Values estimated by a neural network for possibly hypothetical materials (not first-principles results):

We ran ML-r²SCAN on W3Pt11YLa5 (Fm-3m, No. 225) and found that its E_form is -0.9 eV per atom.
We ran ML-r²SCAN on a film of Mo3Ga on SiO2 (remark: a learned potential made the glass) and found that its unrelaxed work of adhesion is 0.6 J/m2.